Rough figures, taken from calculations and perturbed at random.

The short answer is that the approximate PBE0 metastable (+1/0) donor level above the valence band for a substitutional C impurity at the B site in c-BN is 5.8 eV.
For a system consisting of a Si–vacancy defect pair (Si$_{\mathrm{Al}}$–V$_{\mathrm{Al}}$) in corundum (Al$_{2}$O$_{3}$) (remark: Si_Al–v_Al(+2) can rearrange into a lower defect; the host may rearrange around Si_Al–v_Al(+2); Si_Al–v_Al can rearrange into a lower defect), the approximate hybrid DFT (HSE06) (+2/+1) double donor level below the conduction band is 7.7 eV.
The short answer is that the approximate hybrid DFT (HSE06) (+2/+1) double donor level below the conduction band for a Ca–S defect pair (Ca$_{\mathrm{Al}}$–S$_{\mathrm{N}}$) in 2H-AlN is 6.07 eV.
Density functional theory with approximate DFT (r2SCAN) puts the three-dimensional migration energy for La interstitial migration in wurtzite BeO (P6$_{3}$mc, 3+ charge state) at about 3.1 eV.
System: 1L-In2Se3-oct/1L-PtO$_{2}$; functional: approximate r²SCAN+rVV10 with HSE06 band edges; ΔE$_{c}$ (top layer relative to the bottom layer): about -0.76 eV.
Modelling a Ga–Sn defect pair (Ga$_{\mathrm{Si}}$–Sn$_{\mathrm{Si}}$) in diamond cubic Si (remark: Ga_Si–Sn_Si(+1) may not be converged) with approximate hybrid DFT (HSE06), one finds that the binding energy of the complex (Fermi energy at the valence band edge, isolated defects minus complex) is 0.32 eV.
For reference, the approximate DFT (r2SCAN) ΔE (substituting for Ga in bulk GaAs, relative to the main interface site) for the Be-for-Ga or Be-for-In substitution at the heterointerface of In$_{0.25}$Ga$_{0.75}$As on (001)-oriented GaAs (1.56×10¹⁴/cm²) is 0.1 eV.
